# Output of a DFT surrogate for materials that may not exist

Formula	Symmetry	Case	Theory	Remark	Result
Bi2FeHf3P	Pnma	-	ML-DFT (r2SCAN)	-	formation energy from the elements -0.52 eV/atom
AsIn2PSr	P21/m	-	ML-r²SCAN+rVV10	-	hole effective mass 0.36 m0
La2RaSe4	I-42d	-	ML-DFT (r2SCAN)	-	shear modulus 28.8 GPa
orthorhombic Sb2Se3(100)/TiO2(112) [I41/amd] interface, lattice match 2	-	-	ML-r²SCAN+rVV10	this method failed a lab check	W_sep 0.25 J/m2
FrK2O2Pt	Pnnm	-	ML-hybrid DFT (HSE06)	-	predicted bandgap 1.60 eV
Ca2P3Pt7Zn	I-4m2	(112) face	ML-DFT (r2SCAN)	-	E_vac − EF 4.53 eV
La3O6Rh	Cmc21	-	ML-r²SCANh	without LO-TO splitting	highest optical phonon frequency at Γ 607 1/cm
B2BaO6Th	Pmn21	-	ML-hybrid DFT (HSE06)	-	static εr 14.3
molybdenum	Im-3m	dilute limit of Cu doping	ML-DFT (r2SCAN)	-	dissolution energy from the elemental solute 1.12 eV
Cu2NaSe3	Cc	-	ML-hybrid DFT (HSE06)	-	predicted bandgap 0.00 eV
BeGeNi5Si	Amm2	-	ML-DFT (r2SCAN)	-	formation energy from the elements -0.36 eV/atom
a-Ge12Sb6Se60S22 (at.%)	-	-	ML-hybrid DFT (HSE06)	a learned potential made the glass	predicted gap without tail states 2.29 eV